Calculated results with some random noise added

1. zircon, ZrSiO4, O vacancy beside Y on the Zr site: approximate HSE06 defect-pair binding energy for Y_Zr(-1) + v_O(0) → Y_Zr–v_O(-1) 0.39 eV
2. polar orthorhombic HfO2, Ta atom occupying a Hf site next to an Y_Hf substitution: approximate HSE06 complex binding energy for total charge +1 0.18 eV
3. HfZrO4 in Pc, first-neighbour pair formed by the Al-on-Zr substitution and substitutional Ta on the Hf site, an ordered alloy: approximate HSE06 (remark: the host may rearrange around Al_Zr–Ta_Hf(+2); the host may rearrange around Al_Zr(+1)) binding energy (positive if they attract) (Al_Zr(+1) + Ta_Hf(+1) → Al_Zr–Ta_Hf(+2)) 0.09 eV
4. silicon, As_Si-Te_Si complex: approximate HSE06 neutral complex dissociation energy 0.65 eV
5. beta-Ga2O3 in C2/m, S on O's site next to Zn on Ga's site: approximate HSE06 binding energy when E_F lies at mid-gap 0.06 eV
6. bulk 2H-WS2, one O atom in place of a host S atom adjacent to the N-on-S substitution: approximate HSE06 pair binding energy (N_S(-1) + O_S(0) → N_S–O_S(-1)) 0.49 eV
7. C in Fd-3m, Be on the C sublattice adjacent to substitutional O on the C site: approximate HSE06 energy gain upon Be_C(-1) + O_C(0) → Be_C–O_C(-1) 5.28 eV
8. α-Al2O3, 1NN complex of a single Ca atom replacing Al with La occupying one Al site: approximate HSE06 binding energy (positive if they attract) (between neutral defects) 0.38 eV
9. α-quartz SiO2 in P3221, complex of a sulfur atom occupying an oxygen site and a hydrogen atom at an interstitial site: approximate HSE06 (remark: the host may rearrange around S_O–H_i(+2)) complex binding energy for total charge +2 -0.42 eV
10. β-Si3N4, complex of the V_Si defect and the H interstitial at nearest-neighbour separation: approximate HSE06 (remark: the host may rearrange around v_Si–H_i(-1); v_Si can rearrange into a lower defect) association energy for v_Si(-2) + H_i(+1) → v_Si–H_i(-1) 3.36 eV
11. bixbyite Sc2O3, extra H atom between lattice sites and Mg substituting for Sc on neighbouring sites: approximate HSE06 binding energy of the pair in charge state 0 0.41 eV
12. InGaZnO4 in P2/m, Li on Zn's site next to Zn on Ga's site, an ordered alloy: approximate HSE06 energy gain upon Li_Zn(-1) + Zn_Ga(0) → Li_Zn–Zn_Ga(-1) 0.14 eV
13. wurtzite AlN in P63mc, extra N atom between lattice sites paired with a single B atom replacing Al at nearest-neighbour distance: approximate HSE06 charge-conserving binding energy for B_Al(+1) + N_i(+1) → B_Al–N_i(+2) 1.67 eV
14. cubic BAs in F-43m, single As vacancy adjacent to C at a site normally held by As: approximate HSE06 (remark: C_As–v_As(-1) can rearrange into a lower defect; v_As(0) can rearrange into a lower defect) binding energy (positive if they attract) (C_As(-1) + v_As(0) → C_As–v_As(-1)) 0.39 eV
15. germanium, C_Ge-Ga_Ge pair: approximate HSE06 binding energy (positive if they attract) (Fermi level at the valence band's top) 0.31 eV
16. zinc-blende ZnSe in F-43m, In_Zn-V_Se pair: approximate HSE06 pair binding energy (In_Zn(+1) + v_Se(0) → In_Zn–v_Se(+1)) 0.97 eV
17. zircon-type HfSiO4, single O vacancy next to a single O vacancy: approximate HSE06 binding energy of the complex formed via v_O(0) + v_O(+1) → v_O–v_O(+1) 1.37 eV
18. cubic Y2O3, nearest-neighbor pair of N on the O site and substitutional Ge on the Y sublattice: approximate HSE06 binding energy (positive if they attract) (Ge_Y(+1) + N_O(+3) → Ge_Y–N_O(+4)) 1.23 eV
19. In0.5Ga0.5As, with In and Ga in alternate (001) planes (the real alloy is mostly random), complex of Zn at a site normally held by Ga and the Be-on-Ga substitution at nearest-neighbour separation: approximate HSE06 binding energy, neutral complex from neutral partners -0.66 eV
20. CaF2 in Fm-3m, F interstitial paired with a F_i interstitial: approximate HSE06 Fermi-level-dependent binding energy at mid-gap 0.21 eV
21. monoclinic ZrO2, Hf_Zr-V_O complex: approximate HSE06 association energy for Hf_Zr(0) + v_O(+1) → Hf_Zr–v_O(+1) -0.09 eV
22. wurtzite GaN, indium atom occupying a gallium site next to a N_i interstitial: approximate HSE06 energy released by the reaction In_Ga(0) + N_i(0) → In_Ga–N_i(0) -0.26 eV
23. 4H-SiC, complex of a Ge atom occupying a Si site and Mg in place of one Si atom: approximate HSE06 binding energy (positive if they attract) (between neutral defects) -0.33 eV
24. wurtzite ZnO, Ag on the Zn site paired with a vacancy on the Zn site: approximate HSE06 fixed-charge binding energy (q = 0) 0.32 eV
25. α-SnO, V_Sn-H_i pair: approximate HSE06 binding energy (Fermi level at the conduction band's bottom) 1.62 eV
26. hexagonal La2O3, Y on La's site next to interstitial O: approximate HSE06 (remark: the host may rearrange around O_i(+2)) association energy for Y_La(0) + O_i(+2) → Y_La–O_i(+2) 0.91 eV
27. zinc-blende CdTe, single As atom replacing Te next to a single As atom replacing Te: approximate HSE06 (remark: a lower state of As_Te–As_Te(-1) may be missing) fixed-charge binding energy for As_Te(-1) + As_Te(0) → As_Te–As_Te(-1) 0.35 eV
28. rutile SnO2, complex of Sb on the Sn sublattice and an empty O lattice site at nearest-neighbour separation: approximate HSE06 stabilization energy of the pair in Sb_Sn(+1) + v_O(+2) → Sb_Sn–v_O(+3) -0.44 eV
29. tetragonal SrTiO3 in I4/mcm, substitutional La on the Sr site and Sc at a site normally held by Ti on neighbouring sites: approximate HSE06 (remark: sensitive to the host's soft mode; the perfect host can distort, which the reference lacks) reaction energy gain for La_Sr(+1) + Sc_Ti(-1) → La_Sr–Sc_Ti(0) -0.31 eV
30. sinoite (Si2N2O), H_i interstitial beside a vacant silicon site: approximate HSE06 (remark: the host may rearrange around v_Si–H_i(0); v_Si–H_i(0) may not be converged; v_Si can rearrange into a lower defect) neutral-state association energy 4.64 eV
31. cubic In2O3, Al_In-C_O pair: approximate HSE06 binding energy (positive if they attract) (between neutral defects) 0.87 eV
32. rhombohedral LaAlO3, silicon in place of one aluminum atom paired with a silicon atom occupying an aluminum site: approximate HSE06 binding energy with the Fermi level at the valence band's top -0.39 eV